Machine-learning estimates, not calculations

{"formula": "monoclinic HfO2", "case": "interstitial Mn in the first coordination shell of the P-on-Hf substitution", "xc": "ML-HSE06", "energy released by the reaction P_Hf(+1) + Mn_i(+3) → P_Hf–Mn_i(+4) [eV]": 0.82}
{"formula": "zinc-blende GaSb", "case": "C on Sb's site next to Ta on Ga's site", "xc": "ML-predicted HSE06", "neutral complex dissociation energy [eV]": 0.19}
{"formula": "bulk 2H-WS2", "case": "nearest-neighbor pair of a Co_i interstitial and carbon substituting for tungsten", "xc": "ML-HSE06", "binding energy for E_F pinned at the conduction band's bottom [eV]": 1.45}
{"formula": "diamond cubic Si", "case": "complex of Ni substituting for Si and substitutional Ge on the Si site at nearest-neighbour separation", "xc": "surrogate HSE06", "neutral complex dissociation energy [eV]": 0.12}
{"formula": "cubic diamond (C)", "case": "nearest-neighbour pair of Sn at a site normally held by C and a single Li interstitial", "xc": "ML-estimated HSE06", "binding energy evaluated at the conduction band's bottom [eV]": 2.39}
{"formula": "monoclinic Ga2O3", "case": "interstitial Ga with the Ge_Ga substitutional defect as its nearest neighbour", "xc": "ML-HSE06", "pair binding energy at total charge +2 [eV]": -0.15}
{"formula": "cubic Sc2O3", "case": "F on O's site next to interstitial N", "xc": "estimated HSE06", "binding energy (positive if they attract) (F_O(+1) + N_i(-3) → F_O–N_i(-2)) [eV]": 2.15}
{"formula": "Hf0.5Zr0.5O2 in hafnia's polar orthorhombic form, with Hf and Zr in alternate (001) planes", "case": "B on the Hf sublattice directly beside the C_O substitutional defect", "xc": "ML-predicted HSE06", "neutral complex dissociation energy [eV]": 4.43}
{"formula": "orthorhombic Si2N2O", "case": "Sn substituting for Si and the Mg-on-Si substitution side by side", "xc": "ML-predicted HSE06", "binding energy (positive if they attract) (Mg_Si(0) + Sn_Si(0) → Mg_Si–Sn_Si(0)) [eV]": 0.59}
{"formula": "hafnon (hafnium silicate)", "case": "substitutional B impurity at the Hf site next to a vanadium interstitial defect", "xc": "surrogate HSE06", "E_bind (positive = bound) for Fermi level at the conduction band minimum [eV]": 1.39}
{"formula": "wurtzite AlN", "sg": "P63mc", "case": "lithium atom at an interstitial site beside iron at an aluminum site", "xc": "ML-HSE06", "stabilization energy of the pair in Fe_Al(-1) + Li_i(+1) → Fe_Al–Li_i(0) [eV]": 1.08}
{"formula": "C-type Y2O3", "case": "Sb on Y's site next to Sr on Y's site", "xc": "estimated HSE06", "binding energy of the -3 complex [eV]": -0.35}
{"formula": "β-Si3N4", "case": "P_N-Te_N complex", "xc": "surrogate HSE06", "neutral binding energy [eV]": 0.5}
{"formula": "hexagonal La2O3", "sg": "P-3m1", "case": "single La vacancy directly beside one Ca atom in place of a host La atom", "xc": "surrogate HSE06", "binding energy of the -4 complex [eV]": -0.31}
{"formula": "bixbyite In2O3", "case": "Y substituting for In paired with substitutional Ca on the In site at nearest-neighbour distance", "xc": "surrogate HSE06", "neutral complex dissociation energy [eV]": 0.09}
{"formula": "rhombohedral LaAlO3", "sg": "R-3c", "case": "W on Al's site next to interstitial La", "xc": "ML-predicted HSE06", "binding energy (attraction positive) for W_Al(+3) + La_i(+3) → W_Al–La_i(+6) [eV]": -1.33}
{"formula": "α-quartz SiO2", "case": "substitutional Zn on the Si site as a nearest neighbour of K at an interstitial site", "xc": "ML-HSE06", "stabilization energy of the pair in Zn_Si(-1) + K_i(+1) → Zn_Si–K_i(0) [eV]": 1.74}
{"formula": "germanium", "case": "P on Ge's site next to interstitial N", "xc": "surrogate HSE06", "fixed-charge binding energy for P_Ge(+1) + N_i(-1) → P_Ge–N_i(0) [eV]": 0.91}
{"formula": "zinc-blende InP", "sg": "F-43m", "case": "La at an In site paired with a Se atom occupying a P site", "xc": "ML-HSE06", "defect-pair binding energy for La_In(0) + Se_P(+1) → La_In–Se_P(+1) [eV]": 0.08}
{"formula": "4H-SiC", "sg": "P63mc", "case": "N replacing a Si atom paired with a Be_i interstitial", "xc": "ML-estimated HSE06", "energy released by the reaction N_Si(+1) + Be_i(0) → N_Si–Be_i(+1) [eV]": 2.87}
{"formula": "zinc-blende CdTe", "sg": "F-43m", "case": "F on Te's site next to Na on Cd's site", "xc": "ML-predicted HSE06", "binding energy (positive if they attract) (between neutral defects) [eV]": 2.55}
{"formula": "2H-MoS2", "case": "vacancy left by a missing Mo atom adjacent to one Zn atom in place of a host Mo atom", "xc": "surrogate HSE06", "binding energy for E_F pinned at mid-gap [eV]": 1.03}
{"formula": "wurtzite BeO", "case": "Cl interstitial and S substituting for O on neighbouring sites", "xc": "ML-estimated HSE06", "binding energy (positive if they attract) (between neutral defects) [eV]": 0.73}
{"formula": "hexagonal BN", "case": "Ti_B-V_B pair", "xc": "surrogate HSE06", "binding energy (positive if they attract) (Ti_B(0) + v_B(-1) → Ti_B–v_B(-1)) [eV]": 3.24}
{"formula": "InGaZnO4", "sg": "P2/m", "case": "nearest-neighbour configuration of the Y_Ga substitutional defect and one Be atom in place of a host In atom, an ordered alloy", "xc": "ML-HSE06", "complex binding energy, Be_In(-1) + Y_Ga(0) → Be_In–Y_Ga(-1) [eV]": 0.37}
{"formula": "sphalerite ZnSe", "case": "chlorine on the selenium site paired with interstitial copper", "xc": "estimated HSE06", "E_B (neutral) [eV]": 0.96}
{"formula": "rock-salt MgO", "case": "As on O's site next to B on Mg's site", "xc": "ML-predicted HSE06", "fixed-charge binding energy (q = +1) [eV]": 2.04}
{"formula": "zinc-blende GaP", "sg": "F-43m", "case": "complex of a single Y atom replacing Ga and F at a site normally held by P at nearest-neighbour separation", "xc": "ML-estimated HSE06", "binding energy when E_F lies at the conduction band's bottom [eV]": 1.3}
{"formula": "rutile GeO2", "case": "vanadium interstitial defect neighboring a zirconium-on-germanium substitution", "xc": "ML-HSE06", "binding energy (> 0 is attractive) for Zr(Ge)^× + vanadium(i)^•• → (Zr(Ge)–vanadium(i))^•• [eV]": 0.26}
{"formula": "α-Al2O3", "case": "Mg at a site normally held by Al next to Sn occupying one Al site", "xc": "ML-predicted HSE06", "binding energy for all-neutral constituents [eV]": 5.82}
{"formula": "gallium arsenide (GaAs)", "case": "complex of vanadium in an interstitial position and K in an interstitial position", "xc": "ML-HSE06 hybrid DFT", "Eb (Fermi level at the valence band maximum, positive if bound) [eV]": -0.43}
{"formula": "rutile SnO2", "case": "1NN complex of one Sc atom in place of a host Sn atom with a single Ta atom replacing Sn", "xc": "ML-HSE06", "binding energy (positive if they attract) (Sc_Sn(0) + Ta_Sn(+1) → Sc_Sn–Ta_Sn(+1)) [eV]": 0.37}